Estimates, from a fitted model

Table. ML-estimated bulk modulus K [GPa].
Gd2ZnPbO5, 118
Fe₀.₃Mn₀.₇, 124
Y₂Ti₂CrHgO₁₁, 129
LiH₂, 18.1
Ni0.3438Zn0.0382Fe2.608O4, 195
NaBe₂Cl₅, 16.0
SbSN, 28.9
Zr₂SbS, 119
LiSi₃BO₈, 80
Tm2Sc5FeB2, 82
iridium(VI) oxide (IrO₃), 129
Cr₁.₂₁Te₁.₇S₀.₃, 45.3
ZrSiTe4, 26.7
boron monoxide (BO), 43.1
Zr₃AlCo, 110
SeI₄, 9.8